Surrogate-model predictions

Formula  Symmetry  Case  Theory  Migration barrier [eV]
SiC  F-43m  Cu(i) diffusion, 3C, neutral charge state  ML-estimated r2SCAN  1.5